| crystal | space group | case | functional | mean electron effective mass [electron masses] |
|---|---|---|---|---|
| MnThBr6 | P-31m | - | ML-r²SCAN+U+rVV10 | 9.1 |
| orthorhombic FrCd2Cl5 | Cmcm | - | ML-r²SCAN+rVV10 | 0.40 |
| SrOsF6 | R-3m | - | ML-r2SCAN | 18.8 |
| orthorhombic Nb2Sb4Se10O5 | Pnma | - | ML-r²SCAN, without spin-orbit coupling, over all directions | 0.81 |
| tetragonal Li2AcSi3TcN8 | P4/m | - | ML-r2SCAN | 1.89 |
| tetragonal Sr2HgIrO6 | I4/m | - | ML-r2SCAN | 2.00 |
| monoclinic C14H18N2O5Zn | C2/c | - | ML-r²SCAN+rVV10 | 6.5 |
| monoclinic RbKCrO4 | P2_1/m | - | ML-r2SCAN | 10.8 |
| orthorhombic CaAuGaO4 | P2_12_12_1 | - | ML-r2SCAN | 1.85 |
| trigonal ZrAcPuO6 | P-31c | - | ML-r2SCAN | 28 |
| orthorhombic ZnCo2SiO6 | Cmce | - | ML-r²SCAN+U | 2.01 |
| orthorhombic LaZnInSe3 | Cmcm | - | ML-r²SCAN+rVV10 | 0.69 |
| Cs3SbH2 | P-1 | - | ML-r2SCAN | 0.55 |
| triclinic LiCa6SmSn3O14 | P1 | - | ML-r2SCAN | 0.48 |
| C12H18ClIrO | P-1 | - | ML-r²SCAN+rVV10 | 7.9 |
| triclinic C28H20Cl6OsN4 | P-1 | - | ML-r²SCAN+rVV10 | 8.0 |
| cubic Zn3As2Se6 | I-43m | - | ML-r²SCAN+rVV10 | 0.96 |
| triclinic C9H12ClFeBr5O6 | P-1 | - | ML-r²SCAN+rVV10 | 12.5 |
| Rb4CrNiBr9 | Pnma | - | ML-r²SCAN+U+rVV10 | 8.3 |
| orthorhombic SrAu2GeF4 | I222 | - | ML-r²SCAN+rVV10 | 0.50 |
| hexagonal LaBiSnS5 | P6_3/m | - | ML-r²SCAN+rVV10 | 0.52 |
| LiBiCl4 | P2/m | - | ML-r²SCAN+rVV10 | 0.66 |
| trigonal Ra3La2MoO9 | P-3m1 | - | ML-r2SCAN | 1.49 |
| orthorhombic CsHfSN | Pca2_1 | - | ML-r2SCAN | 0.90 |
| Fr2Pu2U3Pb6O24 | P-1 | - | ML-r2SCAN | 22.8 |
| triclinic GeIrF6 | P-1 | - | ML-r²SCAN+rVV10 | 4.5 |
| RbNaSn2Sb2Br6Cl6 | C2/c | - | ML-r²SCAN+U+rVV10 | 0.83 |
| BaCBrNO | Pnma | - | ML-r2SCAN | 1.01 |
| monoclinic Sr29La2O32 | C2/m | - | ML-r2SCAN | 0.58 |
| tetragonal Ba3Gd2O6 | I4/mmm | carriers: electrons | ML-HSE06 with spin-orbit coupling where it matters, over all directions | 0.76 |
| orthorhombic Cs2AgCl5 | Immm | - | ML-r²SCAN+rVV10 | 1.56 |
| orthorhombic SbIr(BO3)2 | Pccn | - | ML-r2SCAN | 1.33 |